# Learned estimates of DFT results for known or invented materials

Crystal & Symmetry & Functional & Result \\
\hline
NiAsSe & P213, #198 & ML-r2SCAN & predicted derivative of the smallest direct gap with respect to ln V 0.20 eV \\
PbNi2GeS6 & I-43d & ML-r²SCAN+U & E(VB) − E(VB−1) in the spin channel of the valence-band maximum 0.011 eV \\